Estimates, from a fitted model

Columns: ML-estimated atomic volume [Å³]; ML-estimated thermal conductivity λ [W/(cm K)]; ML-estimated Debye temperature θ_D [kelvins]
CsZr2Se6, 30.2 0.015 166
C2 Cl1 O1, 16.34 0.036 202
Na18Zn3C6S3N4O9, 15.72 0.015 351
As1 Ca1 Cs1 O4, 17.29 0.019 318
Al1 As1 Ga5 K1, 22.3 0.058 246
Ag5C6O11N3H8Cr2, 12.42 0.011 253
Be2 La2 O7 Si1, 11.79 0.034 536
Ni1 S3, 17.19 0.068 356
Cs2Hg2H2I4Cl2O, 32.7 0.0027 90.4
KCoAsO4·H2O, 12.09 0.019 362
As9 Cu2 I2 P3 Se9 (P2_1/c), 26.6 0.012 172
Hg1 Rb2 Se2, 36.0 0.0069 130
Zn2H8Se3N2O12, 10.72 0.009 319
Sm3GeS6Cl, 22.7 0.009 275
As3 Sc4 Te1, 21.5 0.22 347
Ba1 Fe1 Ni1 O5 Tm1, 12.61 0.032 376
Br1 Cu3 Li4 P3 S12 (P-43n), 20.4 0.013 309
Na2SrS2O8, 12.85 0.015 397
C6Rb5O2N2I, 23.6 0.009 166
Cr7 Eu8 Ga4 I9 (P3m1), 29.9 0.012 169
B12 C2 K2 Mg3 Ni1, 10.57 0.10 753
Al1 F6 H4 N1 Sn1 (Pnc2), 10.94 0.011 306
Cl1 H7 O2 Pd1 Zr5, 10.86 0.14 381
Rh0.8Co0.2O2, 10.26 0.13 477
H3CdC5Br2NCl2, 17.32 0.012 174